Properties predicted by machine learning for known or invented materials (not calculations)

PbHfO3/PbTiO3 heterojunction (substrate: Sr0.5Pb0.5TiO3(001)) / an ML model of a dielectric-dependent hybrid+SOC (remark: this method failed a lab check) / valence-band edge of the first layer above that of the second layer: -0.21 eV
PdRhCu (P42/mmc), (101) surface / ML-DFT (r2SCAN) / surface energy γ: 1.87 J m-2
Ho4CON2 (I-42m) / ML-DFT (r2SCAN) / high-frequency dielectric constant ε∞: 10.6
Sr3Zn2O5 (Immm) / ML-r2SCAN+U / estimated VBM–CBM gap: 1.44 eV
InPO3 (Cc) / ML-DFT (r2SCAN) / κL (avg., isotopically pure, 300 K, r2SCAN-BTE): 0.95 W/(m·K)
NiSc2O4 (Pnma), point defect Co_Sc / an ML model of the study of a defect (r2SCAN, against HSE06's band edges) (remark: further charges may be stable) / mid-gap defect formation energy in the most favourable chemical-potential limit: 0.50 eV
R-3m Ca2AsI(10-14)/Cmc2_1 BaZnF4(010) heterostructure, lattice match 2 / ML-r2SCAN+rVV10 with HSE06 band edges / valence-band edge of the film above that of the substrate: 5.56 eV
glassy Sn0.57Ga0.29Al0.14Ox / ML-r2SCAN with HSE06's shift (remark: a learned potential made the glass; this method failed a lab check) / estimated Tauc-plot optical bandgap: 2.62 eV
Fm-3m VH2(110) on R-3m Ba3V2O8(0001) / ML-r2SCAN+rVV10 with HSE06 band edges (remark: this method failed a lab check) / Schottky barrier Φn: 0.70 eV
MgCd3S4 (P-43m), point defect Al_Mg / an ML model of the study of a defect (r2SCAN+rVV10, against HSE06's band edges, with one trapped carrier's self-interaction removed) (remark: further charges may be stable) / mid-gap defect formation energy in the most favourable chemical-potential limit: -0.81 eV
GaN with an a-Sn0.8Tm0.2O1.9 overlayer / ML-r2SCAN with hybrid band edges (remark: a learned potential made the glass; this method failed a lab check; 4f levels left out) / conduction-band edge of the insulator above that of the semiconductor: -0.87 eV
amorphous SiO2/HfO2 with an oxide layer of Mo, at 10.9×10¹⁴ cations/cm² / ML-DFT (r2SCAN) (remark: a learned potential made the glass; this method failed a lab check; the HfO2 is largely crystalline) / threshold voltage shift: -0.245 V